a-N61Sb39 (density 2.558 g/cm³) | ML-r2SCAN+rVV10 (remark: a learned potential made the glass) | Young's modulus E 90 GPa
a-Ta2O5-Nb2O5-TiO2 (molar ratio 54.5:24.1:21.4) | ML-r2SCAN+rVV10 (remark: a learned potential made the glass) | Young's modulus E 86 GPa